Surrogate-model predictions for materials that may not exist:

Task: estimate the ML-DFT-r2SCAN result for CaCu5-type YCo5.
Answer: direction-averaged coefficient of linear thermal expansion (CLTE) at 300 K 12.5 ppm/°C

Q: What does ML-DFT-r2SCAN give for Sc3Ag3Ge2Si (space group P-62m)?
A: The direction-averaged coefficient of linear thermal expansion (CLTE) at 300 K is 13.4 ppm/°C.

Q: What does ML-r2SCAN, quasi-harmonic to first order give for PoTeSe2O8 (space group R3m)?
A: The r²SCAN orientation-averaged coefficient of linear thermal expansion at 300 K is 13.3 ppm/°C.

Task: estimate the ML-r2SCAN, quasi-harmonic to first order result for Sc12Pa2Fe3Ni2Pt3 (space group Immm).
Answer: r²SCAN orientation-averaged coefficient of linear thermal expansion at 300 K 9.9 ppm/°C

Task: estimate the ML-r2SCAN, quasi-harmonic to first order result for CeZrN (space group Cmmm).
Answer: r²SCAN orientation-averaged coefficient of linear thermal expansion at 300 K 7.2 ppm/°C

Task: estimate the ML-r2SCAN, quasi-harmonic to first order result for YThFe4B4 (space group P4/mmm).
Answer: r²SCAN orientation-averaged coefficient of linear thermal expansion at 300 K 7.2 ppm/°C

Q: What does ML-r2SCAN, quasi-harmonic to first order give for ordered Ca0.5Sr0.5F2 (space group I4_1/amd)?
A: The r²SCAN orientation-averaged coefficient of linear thermal expansion at 300 K is 18.6 ppm/°C.

Task: estimate the ML-r2SCAN, quasi-harmonic to first order result for Cu4SrO5 (space group P42/m).
Answer: r²SCAN orientation-averaged coefficient of linear thermal expansion at 300 K 9.7 ppm/°C